Estimated by a model fitted to DFT

Calculations on N on Se's site next to interstitial Be in zinc-blende ZnSe (space group F-43m) with ML-HSE06 yield a binding energy (positive if they attract) (N_Se(-1) + Be_i(+2) → N_Se–Be_i(+1)) of 1.86 eV. With estimated HSE06, we obtain for B on W's site next to interstitial K in 2H-WSe2 (space group P63/mmc) (remark: shallow levels aren't counted) a transition level above valence band (0/-1) of 0.34 eV. Calculations on an oxygen substitutional on arsenic adjacent to an oxygen substitutional on arsenic in zinc-blende GaAs (space group F-43m) with ML-estimated HSE06 yield a binding energy (positive if they attract) (O_As(+1) + O_As(+1) → O_As–O_As(+2)) of 0.16 eV. With estimated HSE06, we obtain for a zinc substitutional on hafnium adjacent to a magnesium substitutional on zirconium in ordered Hf0.5Zr0.5O2 (space group Pc) (long-range-ordered alloy) a binding energy (positive if they attract) (between neutral defects) of 1.37 eV. Calculations on P on O's site next to interstitial H in rutile SnO2 (space group P42/mnm) with ML-estimated HSE06 (remark: shallow levels aren't counted) yield a transition level above valence band (+6/+4) of 0.79 eV. With estimated HSE06, we obtain for a substitutional tellurium dopant adjacent to a substitutional bismuth dopant in diamond-cubic Ge (space group Fd-3m) a binding energy (positive if they attract) (between neutral defects) of 0.33 eV. Calculations on a manganese substitutional on silicon adjacent to a fluorine substitutional on nitrogen in sinoite (Si2N2O) with estimated HSE06 (remark: shallow levels aren't counted) yield a transition level above valence band (+1/0) of 2.93 eV. Calculations on potassium in an interstitial position adjacent to carbon in an interstitial position in HfO2 (space group Pca21) with estimated HSE06 yield a binding energy (positive if they attract) (C_i(-2) + K_i(+1) → C_i–K_i(-1)) of 0.83 eV. Calculations on a manganese substitutional on molybdenum adjacent to a fluorine substitutional on sulfur in molybdenite (MoS2) (space group P63/mmc) with ML-HSE06 (remark: shallow levels aren't counted) yield a transition level above valence band (0/-1) of 1.15 eV. With ML-HSE06, we obtain for hydrogen in an interstitial position adjacent to an yttrium substitutional on copper in cuprite Cu2O a binding energy (positive if they attract) (between neutral defects) of 0.7 eV. With ML-estimated HSE06, we obtain for a phosphorus substitutional on silicon adjacent to a beryllium substitutional on silicon in β-Si3N4 (remark: shallow levels aren't counted) a transition level above valence band (0/-1) of 0.9 eV. Calculations on Ti_i migration in ZnO (space group P63mc) (wurtzite, 2+ charge state) with ML-HSE06 yield a migration barrier of 1.19 eV. With ML-estimated HSE06, we obtain for a lithium substitutional on indium adjacent to an arsenic substitutional on indium in zinc-blende InP a binding energy (positive if they attract) (Fermi level at mid-gap) of 1.17 eV. Calculations on a sulfur substitutional on oxygen adjacent to a carbon substitutional on gallium in β-Ga2O3 (space group C2/m) with surrogate HSE06 yield a binding energy (positive if they attract) (between neutral defects) of 1.08 eV. Calculations on Nb on Si's site next to interstitial vanadium (V, which isn't a vacancy) in diamond cubic Si (space group Fd-3m) with estimated HSE06 (remark: shallow levels aren't counted) yield a transition level above valence band (+2/+1) of 0.43 eV. With ML-HSE06, we obtain for interstitial Li next to interstitial Li in hexagonal La2O3 (space group P-3m1) a binding energy (positive if they attract) (between neutral defects) of 0.35 eV. Calculations on a tantalum substitutional on gallium adjacent to an oxygen substitutional on phosphorus in cubic GaP with surrogate HSE06 (remark: shallow levels aren't counted) yield a transition level above valence band (+3/+2) of 0.15 eV. With ML-estimated r²SCAN, we obtain for vacancy-assisted diffusion of substitutional niobium on aluminum sites in AlAs (space group F-43m) (zinc-blende, 4- charge state) a migration barrier of 2.2 eV. With ML-r²SCAN, we obtain for Se migration by the vacancy mechanism in Y3Al5O12 (space group Ia-3d) (garnet, on O's site, paired with a vacancy of O, charge 0) a migration barrier of 3.64 eV. Calculations on B on Si's site next to interstitial F in 4H-SiC (space group P63mc) with ML-estimated HSE06 yield a binding energy (positive if they attract) (B_Si(-1) + F_i(-1) → B_Si–F_i(-2)) of -0.52 eV. Calculations on a rhenium substitutional on zinc adjacent to a nitrogen substitutional on oxygen in InGaZnO4 (space group P2/m) (long-range-ordered alloy) with ML-predicted HSE06 yield a binding energy (positive if they attract) (Fermi level at the conduction band's bottom) of 0.98 eV. With ML-predicted HSE06, we obtain for fluorine in an interstitial position adjacent to a nitrogen substitutional on oxygen in α-Al2O3 a binding energy (positive if they attract) (N_O(0) + F_i(0) → N_O–F_i(0)) of 1.53 eV. Calculations on hydrogen in an interstitial position adjacent to a niobium substitutional on zinc in cubic ZnS with ML-estimated HSE06 (remark: shallow levels aren't counted) yield a transition level above valence band (+2/0) of 1.49 eV. Calculations on Y on Ga's site next to interstitial K in wurtzite GaN (space group P63mc) with ML-HSE06 yield a binding energy (positive if they attract) (Y_Ga(0) + K_i(+1) → Y_Ga–K_i(+1)) of 0.11 eV.